Estimates, from a fitted model

# ML-estimated bulk modulus B [GPa]; ML-estimated Young's modulus [GPa]
BiCaO₂I | 41.2 53
Sn0.95In0.05Ti | 104 150
HoGe₄Al₈ | 80 110
NdSiSbO₆ | 153 190
GaAl₃Sm₃ | 69 100
Ca0.95Sr0.05Co1.29Ni0.58As2 | 65 110
CoBe₂H₂₀N₂S₆Br₈ | 14.6 20
In7Rh3 | 106 130
Ge₀.₉₆Fe₀.₀₄Te | 37.0 55
MgMn (space group P6₃/mmc, No. 194) | 58 90
LaBr8 | 10.1 13
Bi₀.₉Gd₀.₁CoO₃ | 103 120
Nb₂Lu₆Gd₃Nd₃O₂₃ | 154 190
Mn₀.₈Cr₁.₂GeC (space group P6₃/mmc, No. 194) | 170 210
LiTb₀.₉₅Sm₀.₀₅P₄O₁₂ | 63 80
Si₀.₆₇Al₀.₃₃O₁.₉₈₄H₀.₀₁₉ | 46.6 90